A fitted model's guesses for possibly hypothetical materials (not calculations):

At the ML-r²SCAN level, the (10-10) surface of Al2Te3 (P61) shows an IP of 5.5 eV. At the ML-r2SCAN+rVV10 level, amorphous ZrScON (32.5 at.% Zr, 6.7 at.% Sc, 32.2 at.% O and 28.6 at.% N) (remark: a learned potential made the glass) shows a Young's modulus (Y) of 149 GPa. At the ML-r2SCAN+rVV10 level, LiBH4·H2O (P21/c) shows an isotopically pure average lattice thermal conductivity at 300 K (r2SCAN, BTE) of 1.9 W/m·K. According to ML-r2SCAN with HSE06's shift, amorphous Y-Al-O (cation ratio Y:Al = 83:17) (remark: a learned potential made the glass; this method failed a lab check) has a predicted Tauc gap of 5.4 eV. According to ML-r2SCAN+U, RbAlVF6 (P312) (remark: without LO-TO splitting) has a highest optical phonon frequency at Γ of 607 1/cm. At the ML-r2SCAN+U level, a (0001) slab of gallium chromium chloride GaCrCl6 (R-3) (from the bulk band edges) shows an IP of 8.2 eV. At the ML-HSE level, the (11-21) surface of CsHSi2O5 (P321) (from the bulk band edges) shows an IP of 7.8 eV. According to ML-r2SCAN+rVV10, a (010) slab of cesium copper selenide CsCuSe2 (Cmcm) has an IP of 3.2 eV.